Estimated by a model fitted to DFT

1. film of MnPd (110) on TiO₂ (101) [I4₁/amd]: ML-r²SCAN+rVV10 (remark: this method failed a lab check: work of separation) work of separation 1.4 J m⁻²
2. film of Ti₅Si₃ (101̄0) on KAlF₄ (001): ML-r²SCAN+rVV10 (remark: this method failed a lab check: work of separation) work of separation 0.2 J m⁻²
3. Pnma NiSi(001) on F-43m AlAs(110): ML-r²SCAN+rVV10 (remark: this method failed a lab check: work of separation) work of separation 1.6 J m⁻²
4. Fm-3m CoSi2(111) on P63/m Nb3S4(11-20): ML-r²SCAN+rVV10 work of separation 1.1 J m⁻²
5. Pm-3m CsCl(100) on P-4m2 InGaP2(001) [zincblende (100)]: ML-r²SCAN+rVV10 work of separation 0.4 J m⁻²
6. P4/mmm TiAl(101) on P-1 Nb2Se9(010): ML-r²SCAN+rVV10 (remark: this method failed a lab check: work of separation) work of separation 2.2 J m⁻²
7. film of Nb₃Si (100) on rhombohedral Ga₂O₃ (011̄2): ML-r²SCAN+rVV10 (remark: this method failed a lab check: work of separation) work of separation 2.8 J m⁻²
8. film of TiW (111) [bcc (111)] on LaSn₃ (111): ML-r²SCAN+rVV10 work of separation 2.6 J m⁻²